Estimated by a model fitted to DFT

estimated HSE06 hybrid DFT run on GaN (gallium nitride), (F_i–V_N) defect complex (remark: shallow levels aren't counted) finished: ε(0/2+) − Ev = 1.19 eV
ML-HSE06 hybrid DFT run on HfZrO4 (hafnium zirconium oxide) [Pc], (H_i–Fe_Hf) defect complex, an ordered alloy (remark: shallow levels aren't counted) finished: ε(-/0) − Ev = 2.91 eV
ML-predicted HSE06 hybrid DFT run on beta-Si3N4 [P63/m], (Mg_Si–Ga_Si) defect complex (remark: shallow levels aren't counted) finished: ε(0/+) − Ev = 0 eV
ML-estimated HSE06 hybrid DFT run on m-HfO2, (Y_Hf–S_O) defect complex (remark: shallow levels aren't counted) finished: ε(5+/7+) − Ev = 0.54 eV
ML-predicted HSE06 hybrid DFT run on α-quartz SiO2 [P3221], (O_i–Cu_i) defect complex (remark: shallow levels aren't counted) finished: ε(+/2+) − Ev = 0.74 eV
estimated HSE06 hybrid DFT run on 4H-SiC [P63mc], B on Si's site next to Te on Si's site (remark: shallow levels aren't counted) finished: ε(-/0) − Ev = 2.68 eV
ML-predicted HSE06 hybrid DFT run on 2H-MoS2 [P63/mmc], (W_Mo–Mg_Mo) defect complex (remark: shallow levels aren't counted) finished: ε(3-/2-) − Ev = 1.01 eV
ML-predicted HSE06 hybrid DFT run on hafnon (HfSiO4), (Se_O–P_Hf) defect complex (remark: shallow levels aren't counted) finished: ε(-/+) − Ev = 4.57 eV
ML-HSE06 hybrid DFT run on theta-Al2O3 [C2/m], (Sr_Al–Na_Al) defect complex (remark: shallow levels aren't counted) finished: ε(+/2+) − Ev = 0.02 eV
ML-predicted HSE06 hybrid DFT run on BN [F-43m], La on B's site next to P on N's site (remark: shallow levels aren't counted) finished: ε(2+/4+) − Ev = 0.16 eV
ML-predicted HSE06 hybrid DFT run on monoclinic ZrO2 [P21/c], (W_Zr–P_O) defect complex (remark: shallow levels aren't counted) finished: ε(0/+) − Ev = 3.41 eV
ML-HSE06 hybrid DFT run on zinc blende SiGe, (Ta_Si–In_Si) defect complex, an ordered alloy (remark: shallow levels aren't counted) finished: ε(-/0) − Ev = 0.97 eV